# Neural-network predictions for materials that may not exist

| crystal | symmetry | method | ionic contribution to the dielectric constant |
|---|---|---|---|
| MgTe2 | #205 | ML-r2SCAN and r2SCAN+rVV10 | 3.52 |
| Hg2TiO4 | #70 | ML-r2SCAN | 7.9 |
| NdWN3 | #15 | ML-r2SCAN | 9.2 |
| Mg2GaSbSe2 | #14 | ML-r2SCAN and r2SCAN+rVV10 | 4.13 |
| CoNb2O6 | #162 | ML-r2SCAN+U and HSE06 | 26.6 |
| Sc6NbFe3AgO15 | #2 | ML-r2SCAN+U and HSE06 | 15.8 |
| Ag2AlBS4 | #2 | ML-r2SCAN | 2.79 |
| LiPbV3O9 | P-1 | ML-r2SCAN | 15.3 |
| In2TeS4 | I4/m | ML-r2SCAN and r2SCAN+rVV10 | 9.6 |
| KZnP | #129 | ML-r2SCAN | 5.8 |
| LiCV4O12 | #15 | ML-r2SCAN+U and HSE06 | 5.1 |
| HfV3O9 | #9 | ML-r2SCAN+U and HSE06 | 9.7 |
| BeNi2O3 | #71 | ML-r2SCAN+U and HSE06 | 5.9 |
| PbIn2O4 | #227 | ML-r2SCAN+U and HSE06 | 9.7 |
| InVIrF6 | #143 | ML-r2SCAN+U+rVV10 and HSE06 | 6.8 |
| Sr2GeAs2 | #14 | ML-r2SCAN and r2SCAN+rVV10 | 5.9 |